compound, functional, remark, Young's modulus [GPa]
a-Zr25N25H19Ge31 (ρ = 2.616 g/cm³), ML-r²SCAN+rVV10, a learned potential made the glass, 141
amorphous 58.1HfO2-23.5ZrO2-11.7Al2O3-6.7SiO2 (mol%), ML-r²SCAN+rVV10, a learned potential made the glass, 144
a-Sb4Se93Te3, ML-r²SCAN+rVV10, a learned potential made the glass, 12
amorphous Fe69Si31 oxynitride with 16% N, ML-r²SCAN+rVV10, a learned potential made the glass, 97
amorphous Ir82Ti18 oxide, ML-r²SCAN+rVV10, a learned potential made the glass, 91
amorphous Ti86Pb14 oxide, ML-r²SCAN+rVV10, a learned potential made the glass, 101
amorphous Se60Ni40 oxide, ML-r²SCAN+rVV10, a learned potential made the glass, 46
amorphous Si74N12H7C7 at 2.395 g/cm³, ML-r²SCAN+rVV10, a learned potential made the glass, 128
a-Zr0.68La0.32O0.736N0.736, ML-r²SCAN+rVV10, a learned potential made the glass, 113
a-P80B20, ML-r2SCAN, a learned potential made the glass; the modulus is about 15% above a fully relaxed glass's, 64
amorphous Zn46Ga42W12 oxide, ML-r²SCAN+rVV10, a learned potential made the glass, 83
amorphous Mg18Se75Te7, ML-r²SCAN+rVV10, a learned potential made the glass, 20
amorphous 64.9TiO2-27BaO-8.1Ta2O5 (mol%), ML-r²SCAN+rVV10, a learned potential made the glass, 83
a-Ge35Sb46Se19, ML-r²SCAN+rVV10, a learned potential made the glass, 38
amorphous 50.8La2O3-36.1TiO2-13.1Y2O3 (mol%), ML-r²SCAN+rVV10, a learned potential made the glass, 90
a-Ge22Ga10Se25Te43, ML-r²SCAN+rVV10, a learned potential made the glass, 22
a-Zn72N14B8H6 (ρ = 2.279 g/cm³), ML-r²SCAN+rVV10, a learned potential made the glass, 100
amorphous 87Nb2O5-13Ga2O3 (mol%), ML-r²SCAN+rVV10, a learned potential made the glass, 65
a-Sb50S17Te33, ML-r²SCAN+rVV10, a learned potential made the glass, 22
a-Si19Sn15Te66, ML-r²SCAN+rVV10, a learned potential made the glass, 19
amorphous Cu34Sr66, ML-r2SCAN, a learned potential made the glass; the modulus is about 15% above a fully relaxed glass's, 20
amorphous 75SnO2-20ZnO-5WO3 (mol%), ML-r²SCAN+rVV10, a learned potential made the glass, 119
a-Si73Y27 (ρ = 2.531 g/cm³), ML-r²SCAN+rVV10, a learned potential made the glass, 104
amorphous Sb8S79Se13, ML-r²SCAN+rVV10, a learned potential made the glass, 11